Throughout this document, values are a machine-learned model's estimates of what the named functional would produce, not calculations or measurements. Some random noise has been added.

The neutral binding energy (referenced to the two isolated neutral defects, positive if pairing is favoured) that surrogate HSE06 assigns to bixbyite In2O3 with substitutional H on the O site sitting right next to Cr at a site normally held by In is -0.8 eV.
For the 1NN complex of Zn on the Ga sublattice with one C atom in an interstitial position in In0.5Ga0.5As, with In and Ga in alternate (001) planes (the real alloy is mostly random), we find the surrogate HSE06 neutral complex binding energy to be 0.94 eV.
System: Pt at a site normally held by Sn next to the O vacancy in SnO2 (P42/mnm); functional: surrogate HSE06; pairing energy (isolated neutral defects minus neutral pair, positive if bound): 1.6 eV.
Going by surrogate HSE06, the defect-pair binding energy (all species neutral, positive for attraction) for litharge-type SnO in which a vacant Sn site has captured the Au interstitial should be about 0.8 eV.
Entry for cuprite Cu2O containing substitutional Bi on the O site and one O atom in an interstitial position as nearest neighbours: surrogate HSE06 pair dissociation energy (energy needed to split the neutral pair into isolated neutral defects) = about 0.55 eV.
Going by surrogate HSE06, the pair binding energy (neutral charge states, negative if unbound) for a pair of adjacent defects in θ-Al2O3 comprising one Pd atom in an interstitial position and the La_Al substitutional defect should be 0.94 eV.
Result for bixbyite Sc2O3 with the Al interstitial sitting right next to the P_O substitutional defect, surrogate HSE06 level, neutral binding energy (referenced to the two isolated neutral defects, positive if pairing is favoured): about 4.2 eV.
Question: For Zn substituting for Zr paired with the Re-on-Zr substitution at nearest-neighbour distance in monoclinic ZrO2, what is the association energy (energy released on pairing, with all species neutral) in surrogate HSE06? Answer: 1.60 eV.
Question: For one Cu atom in place of a host La atom paired with F at an interstitial site at nearest-neighbour distance in LaAlO3 (R-3c), what is the neutral complex binding energy in surrogate HSE06? Answer: about 2.1 eV.
For the pair stabilization energy (energy saved by combining two neutral defects into a neutral complex) of a defect pair in rutile TiO2 with the Si-on-O substitution next to the Cr_i defect, surrogate HSE06 yields 0.76 eV.
The surrogate HSE06 functional places the binding energy (cost of moving the two defects far apart, all species neutral) for the Ga monovacancy and the Al-on-Ga substitution side by side in GaSb at 0.5 eV.
With the surrogate HSE06 functional, the pair binding energy (neutral charge states, negative if unbound) for C at an interstitial site with a single H atom replacing O as its nearest neighbour in zircon, ZrSiO4 works out to about 2.6 eV.
The surrogate HSE06 result for the neutral-state binding energy of SiC (P63mc) containing one Re atom in place of a host Si atom and Au on the Si sublattice as nearest neighbours is 1.4 eV.
Density functional theory with surrogate HSE06 puts the neutral-state binding energy for the C_i defect immediately neighbouring Zn occupying one Ga site in InGaAs2 at 0.9 eV.
The surrogate HSE06 value of the binding energy (cost of moving the two defects far apart, all species neutral) for a defect pair in bulk 2H-WSe2 with an interstitial B atom next to Ru at an interstitial site is 1.0 eV.
Our surrogate HSE06 estimate of the neutral binding energy (referenced to the two isolated neutral defects, positive if pairing is favoured) for the 1NN complex of substitutional Ni on the Ti site with the Ga-on-Ti substitution in TiO2 (I41/amd) is 0.4 eV.
